# Learned estimates of DFT results for known or invented materials (not simulated directly)

crystal & symmetry & theory & average imaginary part of the interband relative permittivity (800–2500 nm) \\
\hline
Zr3NiGaAgAl3 & P3m1 & ML-DFT-r2SCAN & 32.2 \\
SiMo2Al4 & Pmn21 & ML-DFT-r2SCAN & 18.8 \\
Ba2Zr2SnSb & P4/nmm & ML-r2SCAN+rVV10 & 11.3 \\
NaMg3Zn2 & C2/m & ML-DFT-r2SCAN & 52.1 \\
La3Pd2Pt & Cmmm & ML-DFT-r2SCAN & 9.8 \\
Sr2Mg3InGe4 & P-4m2 & ML-DFT-r2SCAN & 8.4 \\
BaAgGa4 & Cmcm & ML-DFT-r2SCAN & 62.1 \\
Sc12AgAu3S3O & Cmmm & ML-DFT-r2SCAN & 30.1 \\